crystal, symmetry, system, functional, surface energy σ [J/m^2]
Ca4La4Te4P3S (11-20), "R3, rhombohedral", -, ML-r2SCAN+rVV10, 0.92
Zr2In2Ag10Sn3 (110), "C2, monoclinic", -, ML-r²SCAN, 0.92
Hf6Ti6BN11, R-3, (10-14) surface, ML-r²SCAN, 1.67
Ca4Sn3O10 (100), "I4/mmm, tetragonal", -, ML-r²SCAN, 1.18
Hf5CuSb3 (11-22), "P63/mcm, hexagonal", -, ML-r²SCAN, 1.43
EuBiMo2O8 (100), "I-4m2, tetragonal", -, ML-r2SCAN+rVV10, 0.49
Ca6NiAs2 (10-10), "P-62m, hexagonal", -, ML-r2SCAN+rVV10, 0.67
Zn2Pt2O5 (211), "P4/mmm, tetragonal", -, ML-r²SCAN, 0.82
HfCo3B (210), "Pm-3m, cubic", -, ML-r²SCAN, 2.80
Tb3FeSi3, C2/m, (10-1) surface, ML-r²SCAN, 1.32
BaSb2Te4, R3m, (0001) surface, ML-r2SCAN+rVV10, 0.16
AlHf2SiTe2 (110), "P4/m, tetragonal", -, ML-r²SCAN, 0.27